ScCsO2 (Fd-3m, no. 227), at 300 K by ML-r²SCAN → lattice thermal conductivity without isotope scattering 3.3 W m-1 K-1
cubic BaTe(100) grown on orthorhombic CaBr2(100) by ML-r2SCAN+rVV10 with HSE06 band edges → hole barrier from BaTe into CaBr2 2.71 eV
Sn6NbZr11 (P-31m, no. 162), (11-21) facet by ML-r²SCAN → E_surf 1.61 J m⁻²
Tl3Cu4AsIrO9 (C2/c, no. 15) by ML-r2SCAN+U → heat of formation -0.89 eV atom⁻¹
LiSiO4H3 (P6_3, no. 173) by ML-r2SCAN+rVV10 → B0 48.5 GPa
amorphous Sr12.5Zr11.3Al9.4Hf5.9O60.9 by ML-r2SCAN+rVV10 (remark: a learned potential made the glass) → formation energy relative to the pure elements -3.48 eV atom⁻¹
platinum (Pt), dilute Ge solute by ML-r²SCAN → enthalpy of dissolution of the solute from its elemental form -0.72 eV
IrO2(110)–1L-BiOCl interface by ML-r2SCAN+rVV10 with HSE06 band edges (remark: this method failed a lab check) → n-SBH 0.33 eV